Surrogate-model predictions

compound, theory, remark, work of separation [J m-2]
NbAs(103) on CoSi2(110), ML-r2SCAN+rVV10, -, 2.43
F-43m GaAs(111)B on F-43m GaP(111)B, ML-r2SCAN+rVV10, -, 1.52
P31c Si3N4(10-10) on P-4m2 HgCdTe2(100) [zincblende (110)], ML-r2SCAN+rVV10, -, 0.9
P63/m PrBr3(10-10) on R-3m RbPrSe2(10-11), ML-r2SCAN+rVV10, -, 0.33
P6/mmm YSi2(10-11) on P63/mmc PtSn(10-10), ML-r2SCAN+rVV10, -, 1.57
NdTe(100) on AuZn(100), ML-r2SCAN+rVV10, -, 1.67
Zr(0001) coating on LaGaO3(120), ML-r2SCAN+rVV10, this method failed a lab check: a work of adhesion's change between two substrates, 2.94
GaSe(0001) (P63/mmc) on Ga2Te5(101), ML-r2SCAN+rVV10, -, 0.2
ScPd3(111) on TaTe2(20-1), ML-r2SCAN+rVV10, -, 1.54
AgScSe2(10-10) on rhombohedral GeTe(11-20), ML-r2SCAN+rVV10, -, 0.39
YbSi2(11-20) on PdGa(100), ML-r2SCAN+rVV10, -, 1.89
ZrTe2(0001) on CuInSe2(110), ML-r2SCAN+rVV10, this method failed a lab check: work of separation, 0.22
NbGe2(0001) on Cu3Al(001), ML-r2SCAN+rVV10, -, 3.19
P-3m1 Co2AlSi2(11-20) on Fm-3m Rh2P(110), ML-r2SCAN+rVV10, -, 3.61
AgMg(110) on Si2N2O(110) (sinoite structure), ML-r2SCAN+rVV10, this method failed its lab check, 1.9
Ni3N(10-11) on InTe(111), ML-r2SCAN+rVV10, -, 2.47